Estimated by a model fitted to DFT

Crystal & Method & Remark & Work of separation [J m-2] \\
\hline
cubic LaS(100) deposited on hexagonal AlB₂(0001) & surrogate r2SCAN+rVV10 & - & 2.4 \\
Heusler Co₂MnGe(110) deposited on tetragonal V₃B₂(201) & surrogate r2SCAN+rVV10 & - & 5.2 \\
Pm-3m YbPd(110) on Pca21 HfO2(100) & surrogate r2SCAN+rVV10 & this method failed a lab check: work of separation & 1.6 \\
cubic YH₂(111) deposited on cubic LuS(100) & surrogate r2SCAN+rVV10 & - & 0.9 \\
cubic YIr₂(111) deposited on cubic BeSe(110) & surrogate r2SCAN+rVV10 & this method failed a lab check: work of separation & 1.7 \\
tetragonal NiF₂(100) deposited on orthorhombic LaGaO₃(100) & surrogate r2SCAN+rVV10 & - & 1.8 \\
CsCl-type LiTl(110) deposited on hexagonal Zn(0001) & surrogate r2SCAN+rVV10 & - & 1.1 \\
tetragonal Nb₃B₂(100) deposited on cubic BAs(110) & surrogate r2SCAN+rVV10 & this method failed a lab check: work of separation & 2.9 \\